Calculated results with some random noise added

Formula; Symmetry; Case; Theory; Remark; Result
monoclinic ZrO2; P21/c; Ca on Zr's site next to Y on Zr's site; approximate HSE06; -; binding energy (positive if they attract) (Ca_Zr(-2) + Y_Zr(-1) → Ca_Zr–Y_Zr(-3)) -0.61 eV
wurtzite AlN; -; vacancy left by a missing N atom in the first coordination shell of the Zr-on-Al substitution; approximate HSE06; -; complex binding energy, Zr_Al(+1) + v_N(0) → Zr_Al–v_N(+1) 0.93 eV
α-Al2O3; -; substitutional N on the O sublattice paired with Zr in place of one Al atom; approximate HSE06; -; energy lowering upon pairing, N_O(+1) + Zr_Al(+1) → N_O–Zr_Al(+2) -0.18 eV
3C-SiC; -; first-neighbour pair formed by one B atom in place of a host Si atom and a single Si vacancy; approximate HSE06; "B_Si–v_Si(0) can rearrange into a lower defect; B_Si–v_Si can rearrange into a lower defect; v_Si can rearrange into a lower defect"; binding energy of the complex formed via B_Si(0) + v_Si(0) → B_Si–v_Si(0) 1.19 eV
bixbyite In2O3; -; Sn in place of one In atom next to a W atom occupying an In site; approximate HSE06; -; pair binding energy (Sn_In(+1) + W_In(+3) → Sn_In–W_In(+4)) -1.4 eV
Hf0.5Zr0.5O2 in hafnia's polar orthorhombic form, with Hf and Zr in alternate (001) planes; -; La on Zr's site next to Ta on Hf's site; approximate HSE06; -; fixed-charge binding energy for La_Zr(-1) + Ta_Hf(+1) → La_Zr–Ta_Hf(0) 0.54 eV
SiGe, ordered as zinc blende (the real alloy is random); -; complex of C substituting for Si and the O interstitial at nearest-neighbour separation; approximate HSE06; "C_Si–O_i(0) can rearrange into a lower defect; C_Si(0) can rearrange into a lower defect"; fixed-charge binding energy (q = 0) 0.38 eV
rutile SnO2; -; Ta on the Sn sublattice immediately neighbouring the Zn-on-Sn substitution; approximate HSE06; the host may rearrange around Zn_Sn(+2); complex binding energy with E_F at the valence band's top 0.26 eV
α-quartz SiO2; P3221; 1NN complex of interstitial Li with an empty Si lattice site; approximate HSE06; the host may rearrange around v_Si–Li_i(0); complex binding energy for total charge 0 2.21 eV
baddeleyite-type HfO2; -; Ti replacing a Hf atom paired with a H atom at an interstitial site; approximate HSE06; -; binding energy with pair and constituents neutral 2.54 eV
cubic AlAs; -; first-neighbour pair formed by one H atom in an interstitial position and the V_Al defect; approximate HSE06; "v_Al–H_i can rearrange into a lower defect; v_Al can rearrange into a lower defect"; equilibrium binding energy at mid-gap 2.4 eV
crystalline InGaZnO4, with Ga and Zn ordered in rows; -; O_i-O_i pair; approximate HSE06; -; binding energy (positive if they attract) (Fermi level at the conduction band's bottom) -0.35 eV